# Machine-learning estimates for real and hypothetical materials

- InGeTe glass (atomic ratio In:Ge:Te = 4:55:41): ML-r2SCAN (remark: a learned potential made the glass) dielectric constant κ (static) 29.0